Estimates for ideal, clean interfaces

Compound & Method & Remark & Result \\
\hline
ZrTe(10-11)/PdGa(110) interface & ML-predicted r2SCAN+rVV10 & - & separation work 2.5 J/m² \\
Li2S(110)/hexagonal BN(0001) interface & ML-predicted r2SCAN+rVV10 & - & separation work 0.23 J/m² \\
P63/mmc Mg(10-11) on Fm-3m Li2S(110) & ML-predicted r2SCAN+rVV10 & this method failed a lab check: work of separation & separation work 0.6 J/m² \\
V6Si5(010)/MoP2(021) interface & ML-predicted r2SCAN+rVV10 & - & separation work 3.67 J/m² \\
HfRu(100)/TiRu(111) interface & ML-predicted r2SCAN+rVV10 & - & separation work 4.86 J/m² \\
Rh(111)/CaSO4(010) interface & ML-predicted r2SCAN+rVV10 & this method failed a lab check: work of separation & separation work 0.45 J/m² \\
Ta2N(10-10)/SrCO3(101) interface & ML-predicted r2SCAN+rVV10 & this method failed a lab check: work of separation & separation work 1.3 J/m² \\
NiGe(011)/Pt(001) interface & ML-predicted r2SCAN+rVV10 & this method has passed no lab check, and failed one on pairs that react & ideal work of separation (W_sep) 3.71 J/m² \\
R-3c PrAlO3(01-12) on I-42d CuBSe2(101) & ML-predicted r2SCAN+rVV10 & - & separation work 1.28 J/m² \\
F-43m ZnS(100) on Cmcm NaAlF4(010) & ML-predicted r2SCAN+rVV10 & - & separation work 0.49 J/m² \\
cubic La(110)/NaInSe2(01-12) interface & ML-predicted r2SCAN+rVV10 & this method failed a lab check: work of separation & separation work 2.46 J/m² \\
Pm-3m ScAl3(111) on P4/nmm AcOCl(001) & ML-predicted r2SCAN+rVV10 & this method failed a lab check: work of separation & separation work 0.33 J/m² \\
P-62m Pd2Si(10-10) on Pm-3m VTc(110) & ML-predicted r2SCAN+rVV10 & - & separation work 4.09 J/m² \\
Cmcm Ca3VN3(001) on P4/mmm Ca3BN3(110) & ML-predicted r2SCAN+rVV10 & - & separation work 1.79 J/m² \\
WC(10-10)/TiAlN2(110) [rock salt (100)] interface & ML-predicted r2SCAN+rVV10 & - & separation work 3.28 J/m² \\
CrN(100)/AuBr(001) interface & ML-predicted r2SCAN+rVV10 & - & separation work 0.48 J/m² \\
TiSi(110)/HoHg(110) interface & ML-predicted r2SCAN+rVV10 & - & separation work 2.5 J/m² \\
HoRh(110)/NaYS2(10-14) interface & ML-predicted r2SCAN+rVV10 & this method failed a lab check: work of separation & separation work 1.04 J/m² \\
TiN(100)/Ti2N(110) interface & ML-predicted r2SCAN+rVV10 & - & separation work 3.46 J/m² \\
TbN(100)/InP(110) interface & ML-predicted r2SCAN+rVV10 & - & separation work 0.83 J/m² \\
hexagonal C(0001)/BaH2(001) interface & ML-predicted r2SCAN+rVV10 & this method failed a lab check: work of separation & separation work 0.42 J/m² \\
hexagonal NbN(10-12)/bcc W(111) interface & ML-predicted r2SCAN+rVV10 & - & separation work 4.76 J/m² \\
MgPd(111)/Si(111) interface & ML-predicted r2SCAN+rVV10 & this method failed a lab check: work of separation & separation work 2.91 J/m² \\
Co2MnGe(111)/Cu(111) interface & ML-predicted r2SCAN+rVV10 & - & separation work 3.65 J/m² \\